A fitted model's guesses for possibly hypothetical materials (not calculations):

Ta2MoC2 (P4/nmm); ML-r2SCAN meta-GGA; Drude plasma energy ħΩ_p 5.1 eV
Zn3BeTe4 (I-42m), Zn on Te's site; ML-r²SCAN+rVV10 with HSE06 band edges (remark: further charges may be stable); transition level ε(0/+1) measured from the VBM 0.9 eV
amorphous P89Mg11 oxynitride with 6% N; ML-r²SCAN with HSE06's shift (remark: a learned potential made the glass; this method failed a lab check); predicted Tauc band gap 7.0 eV
AlGaTeO6 (P42nm); ML-r²SCANh; static ε_r 10
NiCo2Sc6(013) surface (Immm); ML-r2SCAN meta-GGA; surface formation energy 1.4 J/m²
Hf(0001) on CaMoO4(112) (scheelite structure); ML-r²SCAN+rVV10 (remark: this method failed a lab check); work of interfacial separation per unit area 3.0 J/m²
amorphous Co68La16W16 oxide; ML-r²SCAN+rVV10 (remark: a learned potential made the glass); formation energy per atom -2.2 eV atom⁻¹
Co4MoHf(100) surface (F-43m); ML-r2SCAN meta-GGA; work function Φ 4.3 eV
β-Al0.5In0.25Ga1.25O3/β-Al1.5In0.5O3 on β-AlGaO3(001); an ML model of a dielectric-dependent hybrid+SOC (remark: this method failed a lab check); E_v(β-Al0.5In0.25Ga1.25O3) - E_v(β-Al1.5In0.5O3) 0.3 eV
KTaO3/LaScO3 on SrSnO3(001); an ML model of a dielectric-dependent hybrid+SOC (remark: this method failed a lab check); E_v(KTaO3) - E_v(LaScO3) 0.0 eV
La2ClO2F (Cmmm); ML-r2SCAN meta-GGA; B_0 78 GPa
AgTaO3/Ca0.5Pb0.5Hf0.25Ge0.75O3 on LSAT(001); an ML model of a dielectric-dependent hybrid+SOC (remark: this method failed a lab check); E_v(AgTaO3) - E_v(Ca0.5Pb0.5Hf0.25Ge0.75O3) -0.4 eV